Machine-learning estimates, not calculations

Compound, Theory, Ideal work of separation [J/m²]
hexagonal NbN (10-10) deposited on hexagonal AuSn (10-11), ML-r²SCAN+rVV10, 1.27
I-42d CuInSe2(110) on P21/c LaTaO4(100), ML-r²SCAN+rVV10, 0.73
face-centered cubic Pt (111) deposited on cubic LaCd (110), ML-r²SCAN+rVV10, 4.04
cubic ZrN (100) deposited on antiperovskite Ti3AlC (100), ML-r²SCAN+rVV10, 2.75